ML-r2SCAN predicts that cubic ErLuGa2Ni3 (space group Pm-3m) has a density of 10 g/cm3.

ML-r2SCAN gives monoclinic SrTaVO6 (space group C2) a density of 5.5 g/cm3.

ML-r2SCAN predicts that NaCu2LaTi4O12 (space group P-42m) has a density of 5.2 g/cm3.

ML-r2SCAN gives monoclinic Ca2Mg3Cd2 (space group C2/m) a density of 3.4 g/cm3.